Formula, Method, Remark, Estimated E_g (Tauc) [eV]
amorphous hafnium silicon lanthanum oxynitride (Hf₀.₃₆Si₀.₃₄La₀.₃O₀.₇₄N₀.₇₄), ML-r²SCAN with HSE06's shift, a learned potential made the glass; this method failed a lab check, 3.65
amorphous Hf59Ta23Al18 oxide, ML-r²SCAN with HSE06's shift, a learned potential made the glass; this method failed a lab check, 4.99